Properties predicted by machine learning for known or invented materials (not first-principles results).

Calculations on amorphous Ba0.95Si0.05O1.05 with ML-r²SCAN with HSE06's shift (remark: a learned potential made the glass; this method failed a lab check) yield an estimated Tauc gap of 3.52 eV.

With ML-r²SCAN with hybrid band edges, we obtain for the Y0.6Ti0.4O1.7/InAs interface (remark: a learned potential made the glass; this method failed a lab check) an electron tunneling barrier of 2.84 eV.

With ML-DFT (r2SCAN), we obtain for La3 Ru1 Sr1 (space group Pmmm, No. 47) an intraband plasma frequency of 2.34 eV.

With ML-r²SCAN+U, we obtain for Mg2 Mo1 O4 (space group P4_122, No. 91) (at 300 kelvin) an isotopically pure κ_ph of 15.8 W/m-K.

Calculations on the (01-11) surface plane of Ca2 O3 Ta1 (space group P-3m1, No. 164) (from the bulk band edges) with ML-hybrid DFT (HSE06) yield an E_vac − E_VBM of 2.74 eV.

Calculations on the (20-1) surface plane of Cu1 Hg1 O3 (space group C2/m, No. 12) with ML-r²SCAN+U yield an E_vac − E_VBM of 6.36 eV.

Calculations on a neutral missing Mo atom in Mo1 Nb3 (space group P6_3/mmc, No. 194) (at the Mo-rich extreme) with ML-DFT (r2SCAN) yield a ΔE_f of 3.24 eV.

With ML-r²SCAN with HSE06 band edges, we obtain for a Co-for-Mg substitution in Mg2 S1 Se2 Zn1 (space group Cmc2_1, No. 36) (remark: further charges may be stable) an acceptor ionization energy (0/-1) of 3.12 eV.

Calculations on the (11-21) surface plane of Au3 Ca1 Pt2 (space group P6/mmm, No. 191) with ML-DFT (r2SCAN) yield a work function φ of 4.68 eV.

With ML-r²SCAN+rVV10 with HSE06 band edges, we obtain for Zn(0001)/Sr2TiO4(001) an electron injection barrier of 0.60 eV.

Calculations on Fd-3m LaMg2(110) on P63/mmc Ru(0001) with ML-r²SCAN+rVV10 (remark: this method failed a lab check) yield a W_sep of 3.20 J m-2.

Calculations on Ta10Al2FeGe6Os (space group P3m1) with ML-DFT (r2SCAN) yield an estimated band gap of 0.00 eV.

Calculations on CH5N5O (space group Fdd2, No. 43) with ML-PBEsol+U (remark: without LO-TO splitting) yield a highest Γ-point phonon frequency of 3373 cm-1.

Calculations on BaSi6 deposited on CdS(000-1) with ML-DFT (r2SCAN) yield an interface energy E_int of -1.58 J m-2.

Calculations on Ca3MoRe4O20 (space group P-4) with ML-r²SCAN, quasi-harmonic to first order yield a r²SCAN orientation-averaged coefficient of linear thermal expansion at room temperature of 16.3 ×10⁻⁶ K⁻¹.

With ML-DFT (r2SCAN), we obtain for Al1 La1 O5 Sr2 (space group C2, No. 5) a G of 52 GPa.